ML estimates for real and hypothetical materials.

ML-r2SCAN gives YBeGe3 (2 1 0) [Pm-3n, cubic] a work function of 4.1 eV.